Estimated by a model fitted to DFT

cubic Fe4N(110) covered by fcc Pt(110) by ML-predicted r2SCAN+rVV10 -> W_sep 6.47 J/m^2
cubic MgPd(100) covered by orthorhombic PtSi(011) by ML-predicted r2SCAN+rVV10 -> W_sep 3.08 J/m^2
Fm-3m Co(111) on Pna21 CdP2(100) by ML-predicted r2SCAN+rVV10 (remark: this method failed a lab check: work of separation) -> W_sep 1.65 J/m^2
tetragonal Ca3BN3(110) covered by tetragonal PrOI(001) by ML-predicted r2SCAN+rVV10 -> W_sep 0.29 J/m^2